Machine-learning estimates, not calculations

C (Fd3̄m, No. 227), Cᵢ–Si_{C} complex | ML-estimated HSE06 | binding energy (energy released on pairing) for Si_{C}⁰ + Cᵢ⁰ ⇌ (Si_{C}–Cᵢ)⁰ 1.21 eV
diamond cubic Si, Pt_{Si}–Be_{Si} complex | ML-predicted HSE06 | binding energy (energy released on pairing) for neutral pair from neutral constituents 2.36 eV
rhombohedral perovskite LaAlO₃, Ca_{Al}–Ag_{La} complex | ML-predicted HSE06 | binding energy (energy released on pairing) for Ag_{La}⁻ + Ca_{Al}⁻ ⇌ (Ag_{La}–Ca_{Al})²⁻ 0.5 eV
cuprite (Cu2O), B on Cu's site next to P on O's site | surrogate HSE06 | binding energy (energy released on pairing) for B_{Cu}²⁺ + P_{O}⁻ ⇌ (B_{Cu}–P_{O})⁺ 2.14 eV
cubic In₂O₃, Clᵢ–Zn_{In} complex | ML-estimated HSE06 | binding energy (energy released on pairing) for Fermi level in the middle of the gap 0.93 eV
alpha-Al2O3 (R-3c), Cl on O's site next to interstitial Cr | ML-predicted HSE06 | binding energy (energy released on pairing) for Cl_{O}⁺ + Crᵢ⁺ ⇌ (Cl_{O}–Crᵢ)²⁺ -0.27 eV
wurtzite GaN, Nᵢ–Coᵢ complex | surrogate HSE06 | binding energy (energy released on pairing) for Coᵢ⁺ + Nᵢ⁰ ⇌ (Coᵢ–Nᵢ)⁺ 1.12 eV
monoclinic Ga₂O₃, La_{Ga}–C_{Ga} complex | ML-estimated HSE06 | binding energy (energy released on pairing) for C_{Ga}²⁺ + La_{Ga}⁺ ⇌ (C_{Ga}–La_{Ga})³⁺ 0.5 eV
2H-WS₂, Re_{W}–Be_{W} complex | surrogate HSE06 | binding energy (energy released on pairing) for Be_{W}⁻ + Re_{W}⁺ ⇌ (Be_{W}–Re_{W})⁰ 0.65 eV
alpha-quartz SiO₂, Cuᵢ–B_{Si} complex | estimated HSE06 | binding energy (energy released on pairing) for B_{Si}⁰ + Cuᵢ⁺ ⇌ (B_{Si}–Cuᵢ)⁺ 2.52 eV
MgO (Fm3̄m, No. 225), Zn_{Mg}–B_{Mg} complex | surrogate HSE06 | binding energy (energy released on pairing) for B_{Mg}⁻ + Zn_{Mg}⁰ ⇌ (B_{Mg}–Zn_{Mg})⁻ 1.1 eV
zinc-blende GaP (F4̄3m, No. 216), Hᵢ–Hf_{Ga} complex | ML-HSE06 | binding energy (energy released on pairing) for neutral pair from neutral constituents 2.25 eV
HfO2 (Pca21), Sn on Hf's site next to Zr on Hf's site | surrogate HSE06 | binding energy (energy released on pairing) for Sn_{Hf}²⁻ + Zr_{Hf}⁰ ⇌ (Sn_{Hf}–Zr_{Hf})²⁻ 0.07 eV
HfZrO₄ (Pc, No. 7), I_{O}–C_{Hf} complex, an ordered alloy | ML-estimated HSE06 | binding energy (energy released on pairing) for Fermi level at the conduction band minimum 2.76 eV
4H-SiC (P63mc), Sc on Si's site next to interstitial Li | ML-estimated HSE06 | binding energy (energy released on pairing) for neutral pair from neutral constituents 3.66 eV
rutile GeO₂ (P4₂/mnm, No. 136), Si_{Ge}–Cu_{Ge} complex | surrogate HSE06 | binding energy (energy released on pairing) for Fermi level at the valence band maximum 0.26 eV
hexagonal La₂O₃, Oᵢ–Clᵢ complex | surrogate HSE06 | binding energy (energy released on pairing) for Clᵢ⁺ + Oᵢ²⁻ ⇌ (Clᵢ–Oᵢ)⁻ 0.89 eV
CuAu-I ordered InGaAs2 (P-4m2), Ca on Ga's site next to Ca on In's site, an ordered alloy | ML-estimated HSE06 | binding energy (energy released on pairing) for Ca_{Ga}⁻ + Ca_{In}⁻ + 2 h⁺ ⇌ (Ca_{Ga}–Ca_{In})⁰ -0.02 eV
zinc-blende AlAs, Hᵢ–In_{Al} complex | ML-predicted HSE06 | binding energy (energy released on pairing) for Fermi level at the valence band maximum 0.11 eV
wurtzite ZnO (P63mc), interstitial Mn next to interstitial Zn | ML-estimated HSE06 | binding energy (energy released on pairing) for neutral pair from neutral constituents 0.95 eV
β-Si₃N₄ (P6₃/m, No. 176), O_{N}–Nb_{Si} complex | estimated HSE06 | binding energy (energy released on pairing) for Nb_{Si}⁰ + O_{N}⁰ ⇌ (Nb_{Si}–O_{N})⁰ 1.75 eV
Si2N2O (Cmc21), Se on O's site next to a vacancy of N | ML-estimated HSE06 | binding energy (energy released on pairing) for Se_{O}²⁺ + V_{N}⁺ ⇌ (Se_{O}–V_{N})³⁺ 0.4 eV
hafnon (HfSiO₄), Mg_{Hf}–Mg_{Hf} complex | ML-HSE06 | binding energy (energy released on pairing) for Mg_{Hf}⁰ + Mg_{Hf}⁺ ⇌ (Mg_{Hf}–Mg_{Hf})⁺ 0.92 eV
h-BN (P63/mmc), Cl on N's site next to O on N's site | ML-HSE06 | binding energy (energy released on pairing) for Cl_{N}⁺ + O_{N}⁺ ⇌ (Cl_{N}–O_{N})²⁺ -0.74 eV
rutile TiO₂ (P4₂/mnm, No. 136), Cᵢ–Ge_{Ti} complex | ML-estimated HSE06 | binding energy (energy released on pairing) for Ge_{Ti}⁰ + Cᵢ⁺ ⇌ (Ge_{Ti}–Cᵢ)⁺ 0.19 eV
tetragonal TiSrO3 (I4/mcm), defect pair of K on the Ti site and Ag on the Ti site | estimated HSE06 | binding energy (energy released on pairing) for Ag_{Ti}³⁻ + K_{Ti}³⁻ ⇌ (Ag_{Ti}–K_{Ti})⁶⁻ -0.45 eV
m-ZrO₂, Se_{O}–Hf_{Zr} complex | ML-predicted HSE06 | binding energy (energy released on pairing) for Hf_{Zr}⁰ + Se_{O}⁰ ⇌ (Hf_{Zr}–Se_{O})⁰ -0.01 eV
wurtzite AlN (P6₃mc, No. 186), Kᵢ–Se_{N} complex | ML-HSE06 | binding energy (energy released on pairing) for Fermi level at the conduction band minimum 1.03 eV
2H-MoS2 (P63/mmc), Lu on Mo's site next to a vacancy of Mo | surrogate HSE06 | binding energy (energy released on pairing) for Fermi level at the conduction band minimum 0.17 eV
2H-WSe₂, Re_{W}–Re_{W} complex | ML-estimated HSE06 | binding energy (energy released on pairing) for Re_{W}⁰ + Re_{W}⁰ ⇌ (Re_{W}–Re_{W})⁰ 0.47 eV
Ge-I, Nᵢ–O_{Ge} complex | ML-estimated HSE06 | binding energy (energy released on pairing) for O_{Ge}⁰ + Nᵢ⁻ ⇌ (O_{Ge}–Nᵢ)⁻ 1.86 eV
zinc-blende SiGe, Bi_{Si}–As_{Si} complex, an ordered alloy | ML-estimated HSE06 | binding energy (energy released on pairing) for As_{Si}⁺ + Bi_{Si}⁻ ⇌ (As_{Si}–Bi_{Si})⁰ 0.32 eV